Approximate values: calculated results with some random noise added.

The table lists the approximate HSE06 energy on the substitutional site in the interior of Si relative to the main interface site for an interfacial Al_Ge or Al_Si defect in the Si0.75Ge0.25/Si(001) heterostructure (1.69·10¹⁴ at./cm²) (remark: the alloy is an ordered stand-in) as 0.21 eV.
Approximate HSE06 | Ga on Al's site next to Ga on Al's site in alpha-Al2O3 (R-3c) | metastable (0/-1) acceptor level below the conduction band | about 0.4 eV
For interstitial lithium complexed with magnesium on the silicon site (Li_i–Mg_Si) in quartz (silica) (P3221), the approximate r2SCAN acceptor ionization energy (0/-1) is 1.4 eV.
When diffusion of interstitial tin in zinc-blende ZnS (F-43m, q=0) (remark: The lowest form's or the saddle's largest moves, in the smaller cell and then in HSE06, add up to over 0.8 Å, so HSE06's value is less sure) is treated with approximate r2SCAN, the migration barrier in all three dimensions is 0.77 eV.
Approximate HSE06 + SOC | the GaP0.4375As0.5625/Ga0.1875Al0.8125P interface (substrate: GaP(001)) | conduction band lineup (Al0.8125Ga0.1875P measured from GaAs0.5625P0.4375) | about -0.58 eV
Q: What is the approximate r2SCAN E(Ge site, 2nd Si0.75Ge0.25 atomic layer) − E(main interface site) for an interfacial In_Ge or In_Si defect in the Si0.75Ge0.25/Si(110) heterostructure (1.19·10¹⁴ at./cm²) (remark: the alloy is an ordered stand-in)? A: 0.00 eV.
System: an oxygen–indium divacancy (Va_O–Va_In) in bixbyite indium oxide; functional: approximate r2SCAN; E_rel (lowest found at r = 4.28 Å, q = -1, zero at the nearest pair): 1.50 eV.
For the dopant energy at the interface relative to that in bulk Al0.25Ga0.75N of Bi_N at the Al0.25Ga0.75N/GaN(0001) interface (0.95·10¹⁴ at./cm²), approximate r2SCAN yields about -0.4 eV.
The approximate PBE0 prediction for the acceptor ionization energy (0/-1) of B on Si's site next to Sn on Si's site in α-quartz SiO2 (P3221) is about 1.94 eV.
According to approximate PBE0, the association energy (Zr_Hf⁰ + F_i⁰ -> (Zr_Hf-F_i)⁰, energy released on pairing) for interstitial fluorine complexed with zirconium on the hafnium site (F_i–Zr_Hf) in monoclinic hafnium oxide (remark: the host may rearrange around Zr_Hf–F_i(0); Zr_Hf–F_i can rearrange into a lower defect; the host may rearrange around F_i(0); F_i can rearrange into a lower defect) equals about 0.3 eV.
